Estimated by a model fitted to DFT

surrogate r²SCAN+rVV10 run on Pnma IrGe(101) on C2/m TaSb2(001) finished: separation work = 3.03 J m⁻²